Rough figures, taken from calculations and perturbed at random

| Crystal | Symmetry | Case | Theory | Remark | Result |
|---|---|---|---|---|---|
| monoclinic ZrO2 | P21/c | Al_Zr-Ge_Zr pair | approximate HSE06 | - | binding energy evaluated at mid-gap 0.22 eV |
| diamond cubic Si | Fd-3m | In on Si's site next to interstitial Fe | approximate HSE06 | - | binding energy at E_F = the conduction band's bottom 0.49 eV |
| HfO2 | Pca21 | Y on Hf's site | approximate HSE06 | the host may rearrange around Y_Hf(+1) | transition level above valence band (+1/0) 0.46 eV |